Estimated by a model fitted to DFT

{"formula": "hexagonal La2O3", "case": "nearest-neighbor pair of a carbon interstitial and silicon on the lanthanum site", "xc": "estimated HSE06", "remark": "shallow levels aren't counted", "transition level above valence band (+3/+1) [eV]": 3.07}
{"formula": "diamond cubic Si", "sg": "Fd-3m", "case": "Pt on Si's site next to interstitial vanadium (V, which isn't a vacancy)", "xc": "estimated HSE06", "remark": "shallow levels aren't counted", "ε(+1/0) − E_v [eV]": 0.62}
{"formula": "MgO", "sg": "Fm-3m", "case": "Cu at an interstitial site as a nearest neighbour of one Sr atom in place of a host Mg atom", "xc": "ML-predicted HSE06", "remark": "shallow levels aren't counted", "E(+2/+1) − E_VBM [eV]": 2.38}
{"formula": "zinc-blende GaAs", "sg": "F-43m", "case": "La on Ga's site next to Na on Ga's site", "xc": "ML-estimated HSE06", "remark": "shallow levels aren't counted", "transition level above valence band (0/-1) [eV]": 0.26}
{"formula": "quartz (SiO2)", "sg": "P3221", "case": "As-on-O substitution next to the As-on-Si substitution", "xc": "surrogate HSE06", "remark": "shallow levels aren't counted", "(0/-2) level measured from the valence band maximum [eV]": 5.91}
{"formula": "wurtzite AlN", "case": "N-on-Al substitution paired with the Cl-on-N substitution at nearest-neighbour distance", "xc": "ML-estimated HSE06", "remark": "shallow levels aren't counted", "E(-3/-4) − E_VBM [eV]": 5.3}
{"formula": "rutile SnO2", "case": "V_Sn-Mn_i complex", "xc": "surrogate HSE06", "remark": "shallow levels aren't counted", "thermodynamic +1/-1 level above the valence band [eV]": 1.92}
{"formula": "4H-SiC", "sg": "P63mc", "case": "nearest-neighbor pair of a H_i interstitial and Pd at a Si site", "xc": "ML-predicted HSE06", "remark": "shallow levels aren't counted", "ε(+1/0) − E_V [eV]": 0.43}
{"formula": "tetragonal SrTiO3", "case": "substitutional hafnium on the strontium sublattice paired with an extra, interstitial nitrogen atom", "xc": "ML-predicted HSE06", "remark": "shallow levels aren't counted", "location of ε(+4/+3) above the valence band edge [eV]": 1.3}
{"formula": "zinc-blende AlAs", "case": "Sn_Al substitution paired with a carbon atom at an interstitial site", "xc": "surrogate HSE06", "remark": "shallow levels aren't counted", "+1/0 level, VBM-referenced [eV]": 1.02}
{"formula": "HfZrO4", "sg": "Pc", "case": "interstitial Cu atom and Sc occupying one Hf site on neighbouring sites, an ordered alloy", "xc": "ML-predicted HSE06", "remark": "shallow levels aren't counted", "ε(+1/0) above the valence band maximum [eV]": 2.61}
{"formula": "quartz-type GeO2", "case": "complex of the Zn-on-Ge substitution and substitutional Ag on the Ge site at nearest-neighbour separation", "xc": "surrogate HSE06", "remark": "shallow levels aren't counted", "0/-1 thermodynamic level (from VBM) [eV]": 1.73}
{"formula": "monoclinic HfO2", "sg": "P21/c", "case": "N-on-O substitution paired with the N interstitial at nearest-neighbour distance", "xc": "ML-estimated HSE06", "remark": "shallow levels aren't counted", "ε(+2/+1) referenced to the valence band edge [eV]": 2.11}
{"formula": "wurtzite ZnO", "case": "Cu at an interstitial site directly beside Fe on the Zn sublattice", "xc": "ML-predicted HSE06", "remark": "shallow levels aren't counted", "transition level above valence band (+2/+1) [eV]": 1.16}
{"formula": "HfSiO4", "sg": "I41/amd", "case": "Ga occupying one Hf site and Al on the Si sublattice side by side", "xc": "ML-HSE06", "remark": "shallow levels aren't counted", "0/-1 ionization level above the VBM [eV]": 1.08}
{"formula": "wurtzite GaN", "case": "V_N-Mn_i pair", "xc": "surrogate HSE06", "remark": "shallow levels aren't counted", "ε(+1/0) − E_V [eV]": 2.48}
{"formula": "crystalline InGaZnO4, with Ga and Zn ordered in rows", "case": "complex of the Cd_In substitutional defect and substitutional Zn on the Ga site at nearest-neighbour separation", "xc": "ML-estimated HSE06", "remark": "shallow levels aren't counted", "transition level above valence band (+1/0) [eV]": 0.11}
{"formula": "β-Ga2O3", "case": "C on O's site next to La on Ga's site", "xc": "estimated HSE06", "remark": "shallow levels aren't counted", "0/-1 level relative to the VBM [eV]": 3.75}
{"formula": "monoclinic ZrO2", "case": "Na on Zr's site next to Sr on Zr's site", "xc": "estimated HSE06", "remark": "shallow levels aren't counted", "transition level above valence band (-3/-5) [eV]": 2.44}
{"formula": "ZrSiO4", "sg": "I41/amd", "case": "Fe_Zr substitutional defect and the Y-on-Zr substitution side by side", "xc": "ML-HSE06", "remark": "shallow levels aren't counted", "transition level above valence band (0/-1) [eV]": 1}
{"formula": "carbon (C)", "sg": "Fd-3m, #227", "case": "interstitial Ni atom adjacent to vanadium at a substitutional site", "xc": "ML-estimated HSE06 hybrid DFT", "remark": "shallow levels aren't counted", "(1+/2+) CTL above the VBM [eV]": 0.71}
{"formula": "cubic Sc2O3", "sg": "Ia-3", "case": "bromine in place of one oxygen atom next to fluorine substituting for oxygen", "xc": "surrogate HSE06", "remark": "shallow levels aren't counted", "ε(+3/+2) referenced to the valence band edge [eV]": 0.14}
{"formula": "β-Si3N4", "case": "Sn on Si's site next to interstitial Na", "xc": "ML-predicted HSE06", "remark": "shallow levels aren't counted", "+1/-1 ionization level above the VBM [eV]": 3.42}
{"formula": "Si2N2O", "sg": "Cmc21", "case": "In replacing a Si atom paired with an extra, interstitial Li atom", "xc": "ML-HSE06", "remark": "shallow levels aren't counted", "0/-2 ionization level above the VBM [eV]": 5.67}
{"formula": "anatase TiO2", "sg": "I41/amd", "case": "substitutional boron on the titanium sublattice paired with molybdenum substituting for titanium", "xc": "ML-HSE06", "remark": "shallow levels aren't counted", "transition level above valence band (+1/0) [eV]": 3.08}
{"formula": "zinc-blende InP", "case": "Ge-on-In substitution and W at a site normally held by In side by side", "xc": "ML-estimated HSE06", "remark": "shallow levels aren't counted", "transition level for +4/+3 relative to the VBM [eV]": 0.05}
{"formula": "c-BAs", "case": "single Sn atom replacing B in the first coordination shell of Ca at a site normally held by B", "xc": "ML-HSE06", "remark": "shallow levels aren't counted", "transition level above valence band (+2/+1) [eV]": 0.06}
{"formula": "alpha-Al2O3", "sg": "R-3c", "case": "interstitial hydrogen beside a Sb_Al substitution", "xc": "ML-predicted HSE06", "remark": "shallow levels aren't counted", "+3/+1 level, VBM-referenced [eV]": 3.64}
{"formula": "cubic ZnS", "case": "complex of a C atom occupying a Zn site and Cu substituting for Zn", "xc": "surrogate HSE06", "remark": "shallow levels aren't counted", "-1/-3 thermodynamic level (from VBM) [eV]": 3.26}
{"formula": "SiGe, ordered as zinc blende (the real alloy is random)", "case": "phosphorus substituting for germanium next to palladium on the silicon site", "xc": "ML-predicted HSE06", "remark": "shallow levels aren't counted", "E(+1/0) − E_VBM [eV]": 0.21}